compound, space group, functional, elastic shear modulus [GPa]
SnMoO₂H₆, "Amm2, No. 38", ML-r²SCAN+U+rVV10, 14.3
Zr₁₆N₁₅, "Im3̄m, No. 229", ML-r²SCAN, 149